Machine-learning estimates, not calculations

surrogate hybrid DFT (HSE06) predicts that the Mn_Ga–Mn_Ga complex in hexagonal GaN has a binding energy (positive if they attract) (Mn_Ga(-1) + Mn_Ga(0) → Mn_Ga–Mn_Ga(-1)) of 0.46 eV.